ML HfS2 on a RuAl(110) electrode
functional: ML-r2SCAN+rVV10 with HSE06 band edges
remark: this method failed a lab check
ΦBn: 0.46 eV

monolayer α-In2Se3 (octahedral In down) on NbC(100)
functional: ML-r2SCAN+rVV10 with HSE06 band edges
remark: this method failed a lab check
ΦBn: -0.53 eV

monolayer HfS2 on ZrC(100)
functional: ML-r2SCAN+rVV10 with HSE06 band edges
remark: this method failed a lab check
ΦBn: 0.22 eV

ML InSe on a MoSi2(110) electrode
functional: ML-r2SCAN+rVV10 with HSE06 band edges
remark: this method failed a lab check
ΦBn: 0.24 eV